ZnGe26C27 (F-43m), (110) face by ML-DFT (r2SCAN) → surface energy per unit area 2.58 J/m^2
Ba24Sn7O36(PO4) (I-4m2) by ML-r2SCAN0 → estimated E_g 1.15 eV
amorphous Se97Al3 oxynitride with 37% N by ML-DFT (r2SCAN) (remark: a learned potential made the glass) → estimated band gap including tail states 2.19 eV
SrCa7HfTh7O24 (C2/m), Th vacancy by ML-hybrid DFT (HSE06) (remark: further charges may be stable) → (0/+) charge transition level above the VBM 1.13 eV